Predictions of a model fitted to DFT (not first-principles results):

Calculations on a neutral Rh vacancy defect in Sr2Rh7 in R-3m (Rh-rich limit) with ML-r²SCAN yield a defect formation energy of 0.72 eV.
Calculations on the a-ZrO2–FeAg interface with ML-r²SCAN (remark: a learned potential made the glass; this method failed a lab check) yield an effective work function of 4.04 eV.
Calculations on Al0.875Ga0.125As0.1875P0.8125/Al0.0625Ga0.9375As0.375P0.625 on ZnS0.8125Se0.1875(110) with ML-HSE06+SOC (remark: this method failed a lab check) yield a hole barrier from the first layer into the second of -0.63 eV.
With ML-r²SCAN, we obtain for HfNi12Zn3 in P4/mmm an energy of formation of -0.20 eV per atom.
Calculations on the a-HfSiO4–WRu interface with ML-r²SCAN (remark: a learned potential made the glass; this method failed a lab check) yield an effective work function of 4.40 eV.
With an ML model of a learned potential, we obtain for a-Si0.9Hf0.1O2 a density of 2.59 g/cm³.
With ML-r2SCAN+rVV10, we obtain for a-In30S3Se67 (remark: a learned potential made the glass) a density of 5.21 g/cm³.
Calculations on Fe3GaSi3 in P4/nmm with ML-r²SCAN yield an energy of formation of -0.18 eV per atom.
Calculations on CdZn4O5 in Cc with ML-r²SCAN yield a predicted band gap of 0.73 eV.
With ML-r²SCAN, we obtain for Hf14Ta8Ti8Al21Ga3Pd2 in P-1 a predicted band gap of 0.00 eV.
Calculations on orthorhombic ThS2(001) on a monoclinic TaON(11-1) substrate with ML-r2SCAN+rVV10 with HSE06 band edges yield a valence offset (film less substrate) of 1.47 eV.
Calculations on Cl migration by the interstitial mechanism in Sr(ClO2)2 in Ccce (charge: 1, path: the easiest) with ML-HSE06 on a learned potential's paths yield a migration barrier of 0.55 eV.
With ML-r2SCAN+rVV10, we obtain for Rb3K2H5 in C2/m a hole mass of 2.21 m_e.
With ML-r²SCAN, we obtain for the (110) facet of HfSnO4 in I41md (from the bulk band edges) an ionization potential of 8.15 eV.
With an ML model of a dielectric-dependent hybrid+SOC, we obtain for the interface of PbHfxTi1−xO3 (x = 0.25) with BaxCa1−xTiO3 (x = 0.5) on KNbO3(001) (remark: this method failed a lab check) a hole barrier from the first layer into the second of 0.81 eV.
With ML-r²SCAN, we obtain for Sc2CrB2 in P4/mbm a plasma energy in r2SCAN of 2.42 eV.